Estimates, from a fitted model

# ML-estimated Debye temperature θ_D [K]; ML-estimated enthalpy of formation [eV/atom]; ML-estimated bulk modulus B [GPa]; ML-estimated shear modulus [gigapascals]; ML-estimated hardness H [GPa]
AgH (silver monohydride): 233 0.19 55 19.0 1.14
MnNbTiVY: 292 -0.09 100 40.4 4.39
LaSi13: 492 -0.09 90 54 8.2
CaCu₂S₂Se₂Sn: 234 -0.83 52 18.1 2.32
Si₀.₀₁Ge₀.₉₈₇Se: 220 -0.28 36 19.2 1.33
Na₀.₀₉Li₀.₂₁S₂Nb: 305 -1.29 73 36.0 4.49
Y-Hf-Al compound YHf₆Al₆: 344 -0.44 110 75 6.8
Bi₂Rh₃.₅S₁.₉Ta₀.₁: 197 -0.40 110 33.7 3.44